# Estimates from a network trained on simulations for possibly hypothetical materials (not simulated directly)

With ML-r2SCAN, we obtain for the B_Si–Si_B double antisite in Sc$_5$Si$_3$B (P6$_3$/mcm, No. 193) (charge: 0) a formation energy of a close antisite pair of 1.45 eV.